Estimates, from a fitted model

Columns: ML-estimated volume per atom [Å³]; ML-estimated formation enthalpy [eV/atom]
H4 Mo4 O18 Th1 Zn2: 13.5 -2.02
P4 Rh1 U1: 16.9 -0.80
sodium uranium bismuth oxide (Na9U6BiO24): 14.3 -2.81
U2ErNi6C3: 12.8 -0.40
intermetallic CoGa8Th2: 19.0 -0.48
Cl5 O4 Rb1 U2: 23 -2.52
KThCu0.96Ag0.04S3: 25 -1.66
rubidium thorium chloride (Rb2ThCl6) (P-3m1): 32 -2.45
C2/c AlH11SiNp3O: 10.6 -0.69
K2MoN2O12U: 15.6 -1.62
C2/m NiTh2(SP)2: 20 -1.66
intermetallic Np5Al2: 22 -0.20
lithium uranium sulfide (Li2US) (Fm-3m): 18.0 -1.02
Er2 O13 S2 U2: 13.7 -2.87
Cl18 Cs6 H2 I2 Pu3: 33 -2.03
C1 Ir1 U1: 14.9 -0.51
neptunium magnesium protactinium oxide (NpMgPaO): 19.8 -1.38
intermetallic ThNiAu: 20 -0.61
hafnium thorium fluoride (Hf2ThF12): 14.0 -4.11
C1 Np1 Rb1 S5: 25 -1.02